Neural-network predictions for materials that may not exist.

With ML-r2SCAN with HSE06's shift, we obtain for amorphous Sn18Ge12Se59S11 (remark: a learned potential made the glass; this method failed a lab check) a predicted E$_g$ (Tauc) of 1.30 eV.
Calculations on amorphous Al77Hf11La12 oxide with ML-r2SCAN with HSE06's shift (remark: a learned potential made the glass; this method failed a lab check) yield a predicted E$_g$ (Tauc) of 6.15 eV.
With ML-r2SCAN with HSE06's shift, we obtain for amorphous Al$_{0.58}$Nb$_{0.42}$O$_{1.92}$ (remark: a learned potential made the glass; this method failed a lab check) a predicted E$_g$ (Tauc) of 4.37 eV.
With ML-r2SCAN with HSE06's shift, we obtain for amorphous La84Mg16 oxynitride with 34% N (remark: a learned potential made the glass; this method failed a lab check) a predicted E$_g$ (Tauc) of 2.81 eV.
Calculations on amorphous Ge$_{32}$Sb$_{23}$Se$_{45}$ with ML-r2SCAN with HSE06's shift (remark: a learned potential made the glass; this method failed a lab check) yield a predicted E$_g$ (Tauc) of 0.71 eV.
Calculations on amorphous Ga$_{0.89}$Te$_{0.11}$O$_{1.555}$ with ML-r2SCAN with HSE06's shift (remark: a learned potential made the glass; this method failed a lab check) yield a predicted E$_g$ (Tauc) of 3.59 eV.
With ML-r2SCAN with HSE06's shift, we obtain for amorphous Ga$_{36}$Se$_{44}$Ti$_{20}$ (remark: a learned potential made the glass; this method failed a lab check) a predicted E$_g$ (Tauc) of 1.74 eV.
With ML-r2SCAN with HSE06's shift, we obtain for amorphous Si42B35P14Li9 oxide (remark: a learned potential made the glass; this method failed a lab check) a predicted E$_g$ (Tauc) of 7.76 eV.
Calculations on amorphous S$_{46}$Se$_{21}$Si$_{33}$ with ML-r2SCAN with HSE06's shift (remark: a learned potential made the glass; this method failed a lab check) yield a predicted E$_g$ (Tauc) of 3.05 eV.
Calculations on amorphous Ge$_{53}$S$_{12}$Se$_9$Te$_{26}$ with ML-r2SCAN with HSE06's shift (remark: a learned potential made the glass; this method failed a lab check) yield a predicted E$_g$ (Tauc) of 0.46 eV.
With ML-r2SCAN with HSE06's shift, we obtain for amorphous Ti$_{0.38}$Y$_{0.32}$Hf$_{0.3}$O$_{1.84}$ (remark: a learned potential made the glass; this method failed a lab check) a predicted E$_g$ (Tauc) of 4.38 eV.
With ML-r2SCAN with HSE06's shift, we obtain for amorphous Si$_{0.49}$Ta$_{0.4}$Hf$_{0.11}$O$_{2.2}$ (remark: a learned potential made the glass; this method failed a lab check) a predicted E$_g$ (Tauc) of 5.13 eV.